Task: estimate the ML-r2SCAN+rVV10 with HSE06 band edges result for P4/nmm CaHI(001) on P-3m1 CaCd2As2(0001), fit 2.
Answer: VBM of CaHI relative to CaCd2As2 -3.01 eV

Q: What does ML-r2SCAN give for tetragonal AlBa2Ge4Mg3 (P-4m2)?
A: The predicted band gap is 0.00 eV.

Q: What does ML-r2SCAN+U give for orthorhombic B2MnO8Si2 (Pnma) (remark: without LO-TO splitting)?
A: The ω_max(Γ) is 1295 cm⁻¹.

Q: What does ML-r2SCAN+rVV10 with HSE06 band edges give for Pm-3m KMgF3(100) on Pnnm OsAs2(101)?
A: The VBM of KMgF3 relative to OsAs2 is -4.69 eV.

Task: estimate the ML-HSE06 result for amorphous Te-S-Ge-As (20 at.% S, 18 at.% Ge and 9 at.% As, balance Te) (remark: a learned potential made the glass).
Answer: predicted band gap Eg excluding band-tail states 1.55 eV

Task: estimate the ML-r2SCAN result for rhombohedral B2Co7Ta3 (R-3m).
Answer: B0 252 GPa

Q: What does ML-r2SCAN+rVV10 give for the TaC(100)/Bi2Se3 monolayer contact?
A: The energy per unit area to separate the interface into unrelaxed slabs is 0.73 J/m².

Q: What does ML-r2SCAN give for the a-ZrO2–largely disordered Pb3Co interface (remark: a learned potential made the glass)?
A: The work per unit area to separate the interface without relaxation is 0.33 J/m².

Q: What does ML-DD-r2SCANH with spin-orbit coupling give for monoclinic KGd(SO4)2·H2O (P21/c)?
A: The predicted band gap is 9.82 eV.

Task: estimate the ML-r2SCAN+rVV10 result for 2L-Li2WSe4 (remark: this method failed a lab check).
Answer: W_sep 0.205 J/m²

Q: What does ML-r2SCAN+rVV10 give for tetragonal Au2HgY (P4/mmm)?
A: The enthalpy of formation is -0.63 eV atom⁻¹.

Task: estimate the ML-r2SCAN+rVV10 result for Sc6SbAs5 (P4/mnc).
Answer: plasma energy ħω_p 2.45 eV